Machine-learning estimates, not calculations

| Compound | Symmetry | Case | Theory | Result |
|---|---|---|---|---|
| β-Si3N4 | P63/m | B on Si's site next to Li on Si's site | estimated HSE06 | binding energy (positive if they attract) (B_Si(0) + Li_Si(+1) → B_Si–Li_Si(+1)) 1.2 eV |
| germanium | - | 1NN complex of a single Al atom replacing Ge with substitutional Au on the Ge site | surrogate HSE06 | binding energy evaluated at the conduction band's bottom 0.11 eV |
| rutile TiO2 | P42/mnm | Ca_Ti-V_Ti complex | estimated HSE06 | reaction energy gain for Ca_Ti(0) + v_Ti(0) → Ca_Ti–v_Ti(0) 0.99 eV |
| IGZO | P2/m | defect pair of a potassium dopant on an indium site and vanadium in an interstitial position, long-range-ordered alloy | surrogate HSE | association energy (> 0 is attractive) for (K_In–vanadium_i)^{+2} from K_In^{-1} + vanadium_i^{+3} 1.93 eV |
| In0.5Ga0.5As, with In and Ga in alternate (001) planes (the real alloy is mostly random) | - | substitutional Hf on the Ga sublattice next to substitutional Lu on the Ga sublattice | ML-estimated HSE06 | binding energy associated with Hf_Ga(+1) + Lu_Ga(0) → Hf_Ga–Lu_Ga(+1) 0.03 eV |
| 3C-SiC | F-43m | nearest-neighbor pair of a Cr_i interstitial and Zr replacing a Si atom | ML-predicted HSE06 | pair binding energy (Zr_Si(0) + Cr_i(0) → Zr_Si–Cr_i(0)) 0.58 eV |
| zinc-blende InP | F-43m | Mn on In's site next to interstitial N | surrogate HSE06 | binding energy (positive if they attract) (Mn_In(-1) + N_i(+1) → Mn_In–N_i(0)) 1.03 eV |
| bulk hexagonal BN | - | complex of O at a N site and a P atom occupying a B site | ML-estimated HSE06 | binding energy (Fermi level at the valence band's top) -3.19 eV |
| monoclinic HfO2 | - | silicon in place of one oxygen atom next to a nitrogen interstitial | surrogate HSE06 | association energy for Si_O(-2) + N_i(-3) → Si_O–N_i(-5) -0.71 eV |
| β-Ga2O3 | C2/m | Ge in place of one Ga atom paired with Se on the O site | ML-HSE06 | equilibrium binding energy at the conduction band's bottom -0.07 eV |
| wurtzite ZnO | - | Si replacing a Zn atom next to Zr in place of one Zn atom | ML-predicted HSE06 | binding energy when E_F lies at mid-gap -1.65 eV |
| cubic Y2O3 | Ia-3 | Hf atom occupying an Y site paired with substitutional Zn on the Y sublattice | ML-HSE06 | binding energy (positive if they attract) (Hf_Y(-1) + Zn_Y(-1) → Hf_Y–Zn_Y(-2)) 0.8 eV |